Ti3PC in Pm-3m, (111) surface by ML-r2SCAN => scalar surface stress ½ Tr f (positive if tensile) 1.3 N/m